rhombohedral bismuth (01-12) on top of cubic potassium bromide (100) by ML-r²SCAN+rVV10 with HSE06 band edges (remark: this method failed a lab check) => n-type barrier height 2.66 eV
hexagonal Ti2GaC (0001) on top of tetragonal yttrium phosphate (100) by ML-r²SCAN+rVV10 with HSE06 band edges (remark: this method failed a lab check) => n-type barrier height 2.46 eV
orthorhombic Ru5Si3 (010) on top of cubic zinc selenide (110) by ML-r²SCAN+rVV10 with HSE06 band edges (remark: this method failed a lab check) => n-type barrier height 0.76 eV
Immm Nb3B4(101) on P21/c La2SiO5(010) by ML-r²SCAN+rVV10 with HSE06 band edges (remark: this method failed a lab check) => n-type barrier height 2.02 eV
L10 platinum manganese (101) on top of trigonal lanthanum oxide (0001), lattice match 2 by ML-r²SCAN+rVV10 with HSE06 band edges (remark: this method failed a lab check) => n-type barrier height 2.14 eV
cubic niobium-germanium (110) on top of cubic SiGe (110) by ML-r²SCAN+rVV10 with HSE06 band edges (remark: this method failed a lab check) => n-type barrier height 0.72 eV
Fm-3m TaC(100) on I-42d ZnGeAs2(110) by ML-r²SCAN+rVV10 with HSE06 band edges (remark: this method failed a lab check) => n-type barrier height 0.76 eV
cubic ytterbium (100) on top of rock-salt magnesium oxide (100) by ML-r²SCAN+rVV10 with HSE06 band edges (remark: this method failed a lab check) => n-type barrier height 1.72 eV
cubic TiRu (110) on top of cubic gallium antimonide (110) by ML-r²SCAN+rVV10 with HSE06 band edges (remark: this method failed a lab check) => n-type barrier height 0.28 eV
hexagonal Ta4AlC3 (0001) on top of cubic copper niobium sulfide (100), lattice match 2 by ML-r²SCAN+rVV10 with HSE06 band edges (remark: this method failed a lab check) => n-type barrier height 0.95 eV
P-3m1 PtSe2(0001) on P21 HfZrO4(001) [ferroelectric hafnia (100)] by ML-r²SCAN+rVV10 with HSE06 band edges (remark: this method failed a lab check) => n-type barrier height 2.20 eV
Pm-3m ThTe(110) on P4/nmm SrHCl(001) by ML-r²SCAN+rVV10 with HSE06 band edges (remark: this method failed a lab check) => n-type barrier height 0.56 eV
cubic LaPt2 (110) on top of cubic lithium sulfide (110) by ML-r²SCAN+rVV10 with HSE06 band edges (remark: this method failed a lab check) => n-type barrier height 1.53 eV
hexagonal Ti2InN (10-10) on top of α-Mg3Sb2 (10-11) by ML-r²SCAN+rVV10 with HSE06 band edges (remark: this method failed a lab check) => n-type barrier height 0.14 eV
fcc cobalt (111) on top of cubic barium stannate (110), lattice match 4 by ML-r²SCAN+rVV10 with HSE06 band edges (remark: this method failed a lab check) => n-type barrier height -0.42 eV
P63/mmc Ta4AlC3(0001) on I4/mmm Sr4As2O(001) by ML-r²SCAN+rVV10 with HSE06 band edges (remark: this method failed a lab check) => n-type barrier height -0.08 eV